a-ZrO2 with a RuTi overlayer
functional: ML-DFT (r2SCAN)
remark: a learned potential made the glass
ideal work of separation with unrelaxed surfaces: 3.49 J/m²

a-HfO2 with a Mo3Ta overlayer
functional: ML-DFT (r2SCAN)
remark: a learned potential made the glass
ideal work of separation with unrelaxed surfaces: 2.88 J/m²

a-ZrO2 with a largely disordered PtY overlayer, interfacial oxygen 2 nm⁻²
functional: ML-DFT (r2SCAN)
remark: a learned potential made the glass
ideal work of separation with unrelaxed surfaces: 4.24 J/m²

a-Al2O3 with a RePt overlayer
functional: ML-DFT (r2SCAN)
remark: a learned potential made the glass
ideal work of separation with unrelaxed surfaces: 1.50 J/m²

a-ZrO2 with a crystalline TaYN2 overlayer
functional: ML-DFT (r2SCAN)
remark: a learned potential made the glass
ideal work of separation with unrelaxed surfaces: 2.51 J/m²

a-Al2O3 with a crystalline TlVN2 overlayer, interfacial oxygen 2 nm⁻²
functional: ML-DFT (r2SCAN)
remark: a learned potential made the glass
ideal work of separation with unrelaxed surfaces: 2.17 J/m²

a-Al2O3 with a Cu3Ag overlayer
functional: ML-DFT (r2SCAN)
remark: a learned potential made the glass
ideal work of separation with unrelaxed surfaces: 0.82 J/m²

a-ZrO2 with a crystalline IrW overlayer, interfacial oxygen 4.5 nm⁻²
functional: ML-DFT (r2SCAN)
remark: a learned potential made the glass
ideal work of separation with unrelaxed surfaces: 3.18 J/m²

Tc on amorphous ZrO2 with 4.5 O/nm² between them
functional: ML-DFT (r2SCAN)
remark: a learned potential made the glass
ideal work of separation with unrelaxed surfaces: 2.84 J/m²

a-Al2O3 with a CoTa overlayer
functional: ML-DFT (r2SCAN)
remark: a learned potential made the glass
ideal work of separation with unrelaxed surfaces: 2.57 J/m²

a-ZrO2 with a crystalline CuTa overlayer, interfacial oxygen 2 nm⁻²
functional: ML-DFT (r2SCAN)
remark: a learned potential made the glass
ideal work of separation with unrelaxed surfaces: 3.65 J/m²

a-ZrO2 with an In3Cu overlayer
functional: ML-DFT (r2SCAN)
remark: a learned potential made the glass
ideal work of separation with unrelaxed surfaces: 0.39 J/m²